SbTeI (space group C2/m) by ML-DFT-r2SCAN (remark: without LO-TO splitting) -> highest Γ-point phonon frequency 180 cm^-1
cubic LiMgPtSb (space group F-43m), (110) slab by ML-DFT-PBEsol -> surface energy σ 0.60 J/m2
orthorhombic ordered Hf0.5Ti0.5AsTe (space group Imm2) by ML-DFT-r2SCAN -> formation enthalpy -0.81 eV atom⁻¹
olivine-type calcium thiosilicate, (010) slab by ML-DFT-r2SCAN -> surface energy σ 0.68 J/m2
trigonal Ag72RuO72N23 (space group P3m1) by ML-DFT-HSE06 -> estimated band gap 0.96 eV
Pnma La2TiO5(001)/I-42d CuInS2(110) by ML-r2SCAN+rVV10 with HSE06 band edges -> valence-band offset (La2TiO5 minus CuInS2) -2.28 eV
Zr3Si2 on a GaAs(110) substrate by ML-r2SCAN with HSE06 band edges (remark: this method failed a lab check) -> n-SBH 0.51 eV
PbSn0.75Ti0.25O3/CaSnO3, coherently strained to (001)-oriented LSAT by an ML model of a dielectric-dependent hybrid + spin-orbit coupling (remark: this method failed a lab check) -> valence-band offset (PbSn0.75Ti0.25O3 minus CaSnO3) 1.52 eV
Sr8PtSn2O14 (space group C2), O vacancy by ML-r2SCAN with HSE06 band edges (remark: further charges may be stable) -> (0/+) defect level above the top of the valence band 1.47 eV
InAs/In0.1875Al0.75Ga0.0625As0.25Sb0.75, coherently strained to (001)-oriented InAs by ML-HSE06 + spin-orbit coupling (remark: this method failed a lab check) -> valence-band offset (InAs minus In0.1875Al0.75Ga0.0625As0.25Sb0.75) -0.21 eV
Li4LuMgAs3 (space group R3m) by ML-HSE06 with spin-orbit coupling where it matters, over all directions -> CBM effective mass 0.43 m0
orthorhombic Tc2Co (space group Cmcm), (151) slab by ML-DFT-r2SCAN -> WF 4.65 eV